Estimates for ideal, clean interfaces

NdGa2(10-11) (P6/mmm) on a MgAu(111) (Pm-3m) substrate by surrogate r²SCAN+rVV10 => interface separation energy 2.06 J/m2
Ni2In3(0001) (P-3m1) on an Y5Si3(0001) (P6_3/mcm) substrate by surrogate r²SCAN+rVV10 => interface separation energy 2.22 J/m2
indium phosphide (110) (F-43m) on a CuRhO2(01-12) (R-3m) substrate by surrogate r²SCAN+rVV10 => interface separation energy 1.63 J/m2
bismuth oxyselenide (101) (I4/mmm) on a bismuth disulfide (10-1) (C2/m) substrate by surrogate r²SCAN+rVV10 => interface separation energy 0.69 J/m2
lead titanate (100) (P4mm) on a Sr2PdO3(101) (Immm) substrate by surrogate r²SCAN+rVV10 => interface separation energy 1.61 J/m2
hafnium ditelluride (0001) (P-3m1) on a lead chlorofluoride (001) (P4/nmm) substrate by surrogate r²SCAN+rVV10 (remark: this method failed a lab check: work of separation) => interface separation energy 0.2 J/m2
molybdenum dioxide (10-1) (P2_1/c) on a rubidium oxide (111) (Fm-3m) substrate by surrogate r²SCAN+rVV10 (remark: this method failed a lab check: work of separation) => interface separation energy 0.77 J/m2
Nb3Au(100) (Pm-3n) on a magnesium indium sulfide (100) (Fd-3m) substrate by surrogate r²SCAN+rVV10 (remark: this method failed a lab check: work of separation) => interface separation energy 2.87 J/m2